# Values estimated by a neural network for materials that may not exist (not simulated directly)

When cubic RuAl (110) on hexagonal Nb2AlC (0001), coincidence cell 2 is calculated with ML-r2SCAN+rVV10 (remark: this method failed a lab check), the work of separation is 5.3 J/m².

We ran ML-r2SCAN+rVV10 with HSE06 band edges on monolayer MoS2 on Ta2Se (remark: this method failed a lab check) and found that its electron barrier is 0.1 eV.

We ran ML-r²SCAN on Pd2Si on β-Ga2O3 (001) and found that its interface energy is 1.2 J/m².

We ran ML-r²SCAN on a neutral vacant Sc site in Ti3Sc4N7 in R-3, rhombohedral (Sc-rich chemical potentials) and found that its defect formation energy is 4.4 eV.

When the (001) surface of LaRhZn3 in P21/m is calculated with ML-r²SCAN, the surface energy is 1.0 J/m2.

We ran ML-r2SCAN+rVV10 on a neutral vacant Te site in BaCu2Te3 in Imm2, orthorhombic (Te-rich chemical potentials) and found that its defect formation energy is 1.0 eV.

We ran ML-r²SCAN on Al2Sc(11-22) in P6/mmm, hexagonal and found that its work function is 4.0 eV.

When Ni4CoAg in P-3, trigonal is calculated with ML-r2SCAN+rVV10, the plasma frequency is 5.9 eV.